According to ML-r²SCAN+rVV10 with HSE06 band edges, the lithium tantalate (10−10) (lithium niobate type)–copper(001) interface has an electron barrier of 1.3 eV.